ML-r2SCAN meta-GGA gives Ni4 Rh8 Sr1 in I4/mmm, No. 139 an electronic density of states at the Fermi level N(EF) of 1.1 per eV per atom.
ML-r2SCAN meta-GGA predicts that Cu1 Ga7 Ni14 Sc6 Y3 in Fm3̄m, No. 225 has an electronic density of states at the Fermi level N(EF) of 0.68 per eV per atom.
ML-r2SCAN meta-GGA predicts that In3 Y2 Zn1 in Pmm2, No. 25 has an electronic density of states at the Fermi level N(EF) of 0.48 per eV per atom.
ML-r2SCAN+rVV10 predicts that In2 Si1 in P3̄m1, No. 164 has an electronic density of states at the Fermi level N(EF) of 0.33 per eV per atom.
ML-r2SCAN meta-GGA predicts that Ge2 Mg4 Pd1 Pt1 in P6̄m2, No. 187 has an electronic density of states at the Fermi level N(EF) of 0.21 per eV per atom.
ML-r2SCAN meta-GGA predicts that BaSr8YAl2Au in Pm-3m has an electronic density of states at the Fermi level N(EF) of 0.65 per eV per atom.
ML-r2SCAN meta-GGA gives Al3 Hf1 Pt4 in R3̄m, No. 166 an electronic density of states at the Fermi level N(EF) of 0.31 per eV per atom.
ML-r2SCAN meta-GGA gives Ag3 P3 Pd2 in Cmcm, No. 63 an electronic density of states at the Fermi level N(EF) of 0.31 per eV per atom.
ML-r2SCAN meta-GGA gives Ga6 Ta1 Zr1 in P4/mmm, No. 123 an electronic density of states at the Fermi level N(EF) of 0.17 per eV per atom.
ML-r2SCAN meta-GGA predicts that Al1 Mg2 Zn1 in Amm2, No. 38 has an electronic density of states at the Fermi level N(EF) of 0.31 per eV per atom.
ML-r2SCAN meta-GGA predicts that MnPt5Ga in P4/mmm has an electronic density of states at the Fermi level N(EF) of 0.67 per eV per atom.
ML-r2SCAN meta-GGA predicts that Li1 O12 Pb4 Ti3 in Cmcm, No. 63 has an electronic density of states at the Fermi level N(EF) of 0.16 per eV per atom.
ML-r2SCAN meta-GGA predicts that Co5 Cu4 Rh18 Ti4 W3 in P2/m, No. 10 has an electronic density of states at the Fermi level N(EF) of 0.50 per eV per atom.
ML-r2SCAN meta-GGA predicts that Fe3Co2Au4 in P1 has an electronic density of states at the Fermi level N(EF) of 0.46 per eV per atom.
ML-r2SCAN meta-GGA gives Al1 Au3 Ca2 Sn4 in P4/nmm, No. 129 an electronic density of states at the Fermi level N(EF) of 0.26 per eV per atom.
ML-r2SCAN meta-GGA gives Ti4In3 in I4/mmm an electronic density of states at the Fermi level N(EF) of 0.56 per eV per atom.
ML-r2SCAN+rVV10 predicts that As1 Cu3 Pd1 S4 Se4 in P2/m, No. 10 has an electronic density of states at the Fermi level N(EF) of 0.39 per eV per atom.
ML-r2SCAN meta-GGA gives LaPt3P in P4mm an electronic density of states at the Fermi level N(EF) of 0.49 per eV per atom.
ML-r2SCAN meta-GGA predicts that Be1 Hf6 Si2 in P6̄2m, No. 189 has an electronic density of states at the Fermi level N(EF) of 0.69 per eV per atom.
ML-r2SCAN meta-GGA predicts that Ca6 Si1 Zn5 in Cmmm, No. 65 has an electronic density of states at the Fermi level N(EF) of 0.50 per eV per atom.
ML-r2SCAN meta-GGA gives Sn3Ge2Pd8Ru in P3m1 an electronic density of states at the Fermi level N(EF) of 0.34 per eV per atom.
ML-r2SCAN meta-GGA gives Ag1 Al1 Ga2 La2 Zn2 in C2/m, No. 12 an electronic density of states at the Fermi level N(EF) of 0.35 per eV per atom.
ML-r2SCAN meta-GGA gives Ag3 Fe2 Nb1 Ni42 Pd12 in Amm2, No. 38 an electronic density of states at the Fermi level N(EF) of 0.9 per eV per atom.
ML-r2SCAN meta-GGA predicts that Hf1 In1 Pt2 in Cmcm, No. 63 has an electronic density of states at the Fermi level N(EF) of 0.32 per eV per atom.
ML-r2SCAN meta-GGA predicts that In2 Ir3 Pd3 in Pmmm, No. 47 has an electronic density of states at the Fermi level N(EF) of 0.9 per eV per atom.
ML-r2SCAN meta-GGA gives ZrCuAl3 in I4mm an electronic density of states at the Fermi level N(EF) of 0.25 per eV per atom.
ML-r2SCAN meta-GGA gives Zr7Ti in Fm-3m an electronic density of states at the Fermi level N(EF) of 1.4 per eV per atom.
ML-r2SCAN meta-GGA gives Al1 Au4 Pd1 in R3̄c, No. 167 an electronic density of states at the Fermi level N(EF) of 0.31 per eV per atom.
ML-r2SCAN meta-GGA gives Ba2 Ga1 Zn7 in P4̄m2, No. 115 an electronic density of states at the Fermi level N(EF) of 0.62 per eV per atom.
ML-r2SCAN meta-GGA predicts that La2 Pd2 Zn15 in R3̄m, No. 166 has an electronic density of states at the Fermi level N(EF) of 0.38 per eV per atom.
ML-r2SCAN meta-GGA gives Ba2Sc3Si8Ni3Rh in Cmmm an electronic density of states at the Fermi level N(EF) of 0.41 per eV per atom.
ML-r2SCAN meta-GGA predicts that La4ScO5 in P4/mmm has an electronic density of states at the Fermi level N(EF) of 0.47 per eV per atom.